Approximate values from a learned model for materials that may not exist (not simulated directly):

When a neutral Pd vacancy in AlPd3 (Pm-3m) (Pd-rich) is calculated with ML-DFT-r2SCAN, the ΔEf is 1.4 eV.
We ran ML-r2SCAN+rVV10 on monolayer SnSe2 on Al(111) and found that its unrelaxed work of separation W_sep is 4.9 J m-2.
We ran ML-DFT-HSE06 on a (01-1)-oriented Ce2 S7 Si2 surface (P-1) (from the bulk band edges) and found that its ionization energy is 6.6 eV.
When a (100)-oriented Ce1 Cs2 O3 surface (Cmc21) is calculated with ML-DFT-r2SCAN, the γ_surf is 0.2 J m-2.
When Fm-3m NaBr(100) on Pnma Ca2Ge(011) is calculated with ML-r2SCAN+rVV10 (remark: this method failed a lab check), the work of separation is 0.5 J m-2.
We ran ML-r2SCAN+rVV10 on amorphous Hf86Al12Zr2 oxide (remark: a learned potential made the glass) and found that its formation energy is -3.7 eV per atom.
When an a-BaO gate dielectric on single-layer MoTe2 is calculated with ML-r2SCAN with hybrid band edges (remark: a learned potential made the glass; this method failed a lab check), the electron barrier height is 2.2 eV.
When amorphous Si66Zr19La15 oxynitride with 25% N is calculated with ML-r2SCAN+rVV10 (remark: a learned potential made the glass), the material density is 3.8 g/cm3.